## AlS2 (Fmmm, No. 69)
ML-r²SCAN+rVV10 results
Tr(κ_L)/3 of the isotopically pure material at 300 K (BTE, r2SCAN functional): 12 W m-1 K-1

## BaCd2As2 (P-3m1)
ML-r²SCAN results
Tr(κ_L)/3 of the isotopically pure material at 300 K (BTE, r2SCAN functional): 3.2 W m-1 K-1

## KNaO (P4/nmm, No. 129)
ML-r²SCAN results
Tr(κ_L)/3 of the isotopically pure material at 300 K (BTE, r2SCAN functional): 2.5 W m-1 K-1

## LiLuF4 (P63mc, No. 186), temperature: 300
ML-r²SCAN results
Tr(κ_L)/3 of the isotopically pure material at 300 K (BTE, r2SCAN functional): 5 W m-1 K-1

## GeSiSe4 (I222, No. 23), absolute temperature 300 K
ML-r²SCAN+rVV10 results
lattice thermal conductivity κ_l in the absence of isotopic disorder: 4 W m-1 K-1

## CdIn2Se3S (P1), at 300 K
ML-r²SCAN+rVV10 results
lattice thermal conductivity κ_l in the absence of isotopic disorder: 4 W m-1 K-1

## Sc2Te3 (Fddd, No. 70)
ML-r²SCAN+rVV10 results
Tr(κ_L)/3 of the isotopically pure material at 300 K (BTE, r2SCAN functional): 3 W m-1 K-1

## LaSrAuGe (F-43m, No. 216), temperature: 300
ML-r²SCAN results
Tr(κ_L)/3 of the isotopically pure material at 300 K (BTE, r2SCAN functional): 0.9 W m-1 K-1

## Zn2Sn3O8 (C2/m, No. 12), absolute temperature 300 K
ML-r²SCAN results
lattice thermal conductivity κ_l in the absence of isotopic disorder: 16 W m-1 K-1

## xenotime-type LaPO4
ML-r²SCAN results
Tr(κ_L)/3 of the isotopically pure material at 300 K (BTE, r2SCAN functional): 11 W m-1 K-1

## Na4Ga3Ti3O12I (P-43n), at 300 K
ML-r²SCAN results
lattice thermal conductivity κ_l in the absence of isotopic disorder: 2.2 W m-1 K-1

## BaLaGaO4 (P212121, No. 19)
ML-r²SCAN results
Tr(κ_L)/3 of the isotopically pure material at 300 K (BTE, r2SCAN functional): 2.0 W m-1 K-1

## SrAl2O(LaO3)2 (P-42m, No. 111), absolute temperature 300 K
ML-r²SCAN results
lattice thermal conductivity κ_l in the absence of isotopic disorder: 4 W m-1 K-1

## Pd(SO3)2 (P21/c, No. 14), absolute temperature 300 K
ML-r²SCAN results
lattice thermal conductivity κ_l in the absence of isotopic disorder: 6 W m-1 K-1

## Mg4GeSi (R-3m, No. 166)
ML-r²SCAN+rVV10 results
Tr(κ_L)/3 of the isotopically pure material at 300 K (BTE, r2SCAN functional): 8 W m-1 K-1

## Sc5NbSn4O18 (P1, No. 1), absolute temperature 300 K
ML-r²SCAN results
lattice thermal conductivity κ_l in the absence of isotopic disorder: 6 W m-1 K-1

## Sn3GeSe4 (R3m, No. 160)
ML-r²SCAN+rVV10 results
Tr(κ_L)/3 of the isotopically pure material at 300 K (BTE, r2SCAN functional): 1.6 W m-1 K-1

## SrAu2O4 (I41/a, No. 88), absolute temperature 300 K
ML-r²SCAN results
lattice thermal conductivity κ_l in the absence of isotopic disorder: 16 W m-1 K-1

## Ba6PbCo2W3O18 (P-3m1, No. 164), absolute temperature 300 K
ML-r²SCAN results
lattice thermal conductivity κ_l in the absence of isotopic disorder: 2.4 W m-1 K-1

## Rb2Si4O9 (P63/m, No. 176), temperature: 300
ML-r²SCAN+rVV10 results
Tr(κ_L)/3 of the isotopically pure material at 300 K (BTE, r2SCAN functional): 6 W m-1 K-1

## ScLi3O6 (Pbca, No. 61)
ML-r²SCAN results
Tr(κ_L)/3 of the isotopically pure material at 300 K (BTE, r2SCAN functional): 4 W m-1 K-1

## Pr2O2Te (I4/mmm), at 300 K
ML-r²SCAN results
lattice thermal conductivity κ_l in the absence of isotopic disorder: 8 W m-1 K-1

## BeCd7Te8 (P42/m, No. 84)
ML-r²SCAN results
Tr(κ_L)/3 of the isotopically pure material at 300 K (BTE, r2SCAN functional): 1.7 W m-1 K-1

## Ac2Zn3Te6 (P1, No. 1), temperature: 300
ML-r²SCAN+rVV10 results
Tr(κ_L)/3 of the isotopically pure material at 300 K (BTE, r2SCAN functional): 0.8 W m-1 K-1